Surrogate-model predictions

* tetragonal Sr2Nb5O9 (001)/cubic Co2MnSi (111) interface: ML-estimated r2SCAN+rVV10 work of interfacial separation 2.3 J/m^2
* hexagonal La (0001)/fcc Co (100) interface: ML-estimated r2SCAN+rVV10 work of interfacial separation 3.4 J/m^2
* hexagonal Cd (0001)/fcc Al (100) interface: ML-estimated r2SCAN+rVV10 work of interfacial separation 1.2 J/m^2
* TiSi (001) with a Ba (110) overlayer: ML-estimated r2SCAN+rVV10 (remark: this method has passed no lab check, and failed one on pairs that react) work of separation (WoS) 1.5 J/m^2
* hexagonal NiAs (10-11)/orthorhombic Nb2C (100) interface: ML-estimated r2SCAN+rVV10 work of interfacial separation 3.8 J/m^2
* cubic DyH2 (111)/marcasite-type NiSb2 (010) interface: ML-estimated r2SCAN+rVV10 work of interfacial separation 1.5 J/m^2
* YSi (111) with a Co (0001) overlayer: ML-estimated r2SCAN+rVV10 (remark: this method has passed no lab check, and failed one on pairs that react) work of separation (WoS) 3.1 J/m^2
* P-6m2 NbN(10-11) on P21/c As2S3(010): ML-estimated r2SCAN+rVV10 (remark: this method failed a lab check: work of separation) work of interfacial separation 2.8 J/m^2
* hexagonal TiB2 (10-12)/cubic BeSe (110) interface: ML-estimated r2SCAN+rVV10 (remark: this method failed a lab check: work of separation) work of interfacial separation 1.6 J/m^2
* Fm-3m CoSi2(111) on P-3m1 Ge2Sb2Te5(0001): ML-estimated r2SCAN+rVV10 (remark: this method failed a lab check: work of separation) work of interfacial separation 0.5 J/m^2
* trigonal Li2CeP2 (0001)/rhombohedral KPrO2 (0001) interface: ML-estimated r2SCAN+rVV10 work of interfacial separation 0.5 J/m^2
* Td-WTe2 (001)/zircon-type CaCrO4 (110) interface: ML-estimated r2SCAN+rVV10 (remark: this method failed a lab check: work of separation) work of interfacial separation 0.3 J/m^2
* hexagonal Dy (0001)/tetragonal TiAl3 (112) interface: ML-estimated r2SCAN+rVV10 work of interfacial separation 2.6 J/m^2
* tetragonal MoSi2 (001)/CrB-type NiB (010) interface: ML-estimated r2SCAN+rVV10 work of interfacial separation 3.1 J/m^2
* Mo(110) on C-ended Ti3AlC(111) (antiperovskite structure): ML-estimated r2SCAN+rVV10 (remark: this method has passed no lab check, and failed one on pairs that react) work of separation (WoS) 5.4 J/m^2
* rhombohedral Bi2Se3 (0001)/trigonal Nd2O2Se (0001) interface: ML-estimated r2SCAN+rVV10 work of interfacial separation 0.6 J/m^2
* Co(0001) on W2C(111) (ζ-Fe2N structure): ML-estimated r2SCAN+rVV10 (remark: this method has passed no lab check, and failed one on pairs that react) work of separation (WoS) 3.9 J/m^2
* cubic TiW (111) [bcc (111)]/tetragonal CrO2 (101) interface: ML-estimated r2SCAN+rVV10 work of interfacial separation 5.2 J/m^2
* L12 VRh3 (111)/bcc W (110) interface: ML-estimated r2SCAN+rVV10 work of interfacial separation 5.5 J/m^2
* B2 HoRh (111)/cubic RbAu (110) interface: ML-estimated r2SCAN+rVV10 (remark: this method failed a lab check: work of separation) work of interfacial separation 1.4 J/m^2
* Al(001) on ZnTiO3(0001) (ilmenite structure): ML-estimated r2SCAN+rVV10 (remark: this method failed a lab check: a work of adhesion's change between two substrates) work of separation (WoS) 1.1 J/m^2
* bcc Ta (110)/hexagonal Hf5Ge3 (10-10) interface: ML-estimated r2SCAN+rVV10 work of interfacial separation 4.6 J/m^2
* cubic TbHg (111)/CsCl-type HoHg (110) interface: ML-estimated r2SCAN+rVV10 work of interfacial separation 2.2 J/m^2
* NiSi2 (110) with a Ca (001) overlayer: ML-estimated r2SCAN+rVV10 (remark: this method has passed no lab check, and failed one on pairs that react) work of separation (WoS) 2.2 J/m^2